Q: What does ML-r2SCAN+rVV10 give for a (102) slab of InCuI₂ (I4̄2d, tetragonal)?
A: The surface energy is 0.20 J/m^2.

Task: estimate the ML-r2SCAN+rVV10 result for amorphous B:H (30 at.% B and 70 at.% H, ρ = 2.308 g/cm³) (remark: a learned potential made the glass).
Answer: modulus of elasticity 269 GPa

Task: estimate the ML-r2SCAN+rVV10 result for the cubic SrCl₂(111)/CaFe2O4-type SrIn₂O₄(001) interface (remark: this method failed a lab check).
Answer: interface separation energy 0.75 J/m^2

Task: estimate the ML-r2SCAN with HSE06 band edges result for the AlN(101̄0)/MgEr interface (remark: this method failed a lab check; 4f levels left out).
Answer: Φ_Bn 2.47 eV